YPd2Zn9 [P6/mmm] | ML-r²SCAN | free-carrier plasma energy without interband screening: 5.0 eV
tetragonal manganese copper antimonide Mn₅CuSb₃ [P4/nmm, no. 129] | ML-r²SCAN | free-carrier plasma energy without interband screening: 2.8 eV
NbSiSnRuPt3 [R3m] | ML-r²SCAN | free-carrier plasma energy without interband screening: 3.5 eV
tetragonal La-Pt-Zn-Ga compound La₂Pt₃ZnGa₄ [P4̄m2, no. 115] | ML-r²SCAN | free-carrier plasma energy without interband screening: 4.4 eV
Ti4InN [P2/m] | ML-r²SCAN | free-carrier plasma energy without interband screening: 2.2 eV
Mn2Nb9Cr4Pt2C [I-4] | ML-r²SCAN | free-carrier plasma energy without interband screening: 2.0 eV
U2Al2Sn [P4/mbm] | ML-r²SCAN | free-carrier plasma energy without interband screening: 1.9 eV
tetragonal Ti-Ru-Zn compound Ti₂Ru₃Zn [P4/mmm, no. 123] | ML-r²SCAN | free-carrier plasma energy without interband screening: 5.2 eV
orthorhombic Hf-Cu-Ga compound Hf₂CuGa [Amm2, no. 38] | ML-r²SCAN | free-carrier plasma energy without interband screening: 4.4 eV
tetragonal Ti-W-Co compound Ti₄WCo₃ [P4/mmm, no. 123] | ML-r²SCAN | free-carrier plasma energy without interband screening: 4.1 eV
orthorhombic Sc-Cr-Ga-Co compound Sc₆Cr₃Ga₁₁Co₁₄ [Cmmm, no. 65] | ML-r²SCAN | free-carrier plasma energy without interband screening: 2.1 eV
La4AsSe2S [P2/m] | ML-r2SCAN+rVV10 | free-carrier plasma energy without interband screening: 4.0 eV
tetragonal Y-Zr-Ga compound Y₂Zr₉Ga [P4/mmm, no. 123] | ML-r²SCAN | free-carrier plasma energy without interband screening: 2.6 eV
tetragonal Mg-Pt-Cu compound MgPt₅Cu₂ [I4/mmm, no. 139] | ML-r²SCAN | free-carrier plasma energy without interband screening: 4.2 eV
NiAgAs2 [P-3m1] | ML-r²SCAN | free-carrier plasma energy without interband screening: 5.5 eV
Rh5Sn6Ge [Immm] | ML-r²SCAN | free-carrier plasma energy without interband screening: 3.4 eV
monoclinic ScSb₈B₅ [C2/m, no. 12] | ML-r²SCAN | free-carrier plasma energy without interband screening: 2.5 eV
In6Pd2PtRh3 [R3] | ML-r²SCAN | free-carrier plasma energy without interband screening: 4.7 eV
orthorhombic lanthanum lithium silicide LaLiSi [Pnma, no. 62] | ML-r²SCAN | free-carrier plasma energy without interband screening: 1.3 eV
tetragonal Zr-Al-Pt compound Zr₂Al₂Pt [I4/mmm, no. 139] | ML-r²SCAN | free-carrier plasma energy without interband screening: 3.8 eV
rhombohedral lanthanum iridium selenide La₅IrSe₄ [R3̄m, no. 166] | ML-r²SCAN | free-carrier plasma energy without interband screening: 2.4 eV
orthorhombic rhodium calcium silicide RhCa₂Si₂ [Immm, no. 71] | ML-r²SCAN | free-carrier plasma energy without interband screening: 3.6 eV
monoclinic Ag-Au-In compound Ag₄AuIn₁₀ [C2/m, no. 12] | ML-r²SCAN | free-carrier plasma energy without interband screening: 6.8 eV
Ba3La3Zn8 [Immm] | ML-r²SCAN | free-carrier plasma energy without interband screening: 2.6 eV
tetragonal In-Ir-Pd compound In₁₄Ir₃Pd₃ [P4̄2₁m, no. 113] | ML-r²SCAN | free-carrier plasma energy without interband screening: 3.8 eV
ScCu4Au [F-43m] | ML-r²SCAN | free-carrier plasma energy without interband screening: 3.9 eV
monoclinic Ti-W-Cr compound TiW₄Cr [C2/m, no. 12] | ML-r²SCAN | free-carrier plasma energy without interband screening: 5.6 eV
tetragonal Nb₆Cr₃Cu₂Ir₅Rh₄ [P4/mmm, no. 123] | ML-r²SCAN | free-carrier plasma energy without interband screening: 3.4 eV
Sr2Rh2Ga3 [C2/m] | ML-r²SCAN | free-carrier plasma energy without interband screening: 3.5 eV
orthorhombic Ca-Cu-Fe compound Ca₄CuFe₃ [Pmm2, no. 25] | ML-r²SCAN | free-carrier plasma energy without interband screening: 2.4 eV
monoclinic strontium palladium antimonide Sr₂Pd₂Sb [C2/c, no. 15] | ML-r2SCAN+rVV10 | free-carrier plasma energy without interband screening: 2.2 eV
hexagonal rhenium technetium carbide Re₄TcC₃ [P6̄m2, no. 187] | ML-r²SCAN | free-carrier plasma energy without interband screening: 4.7 eV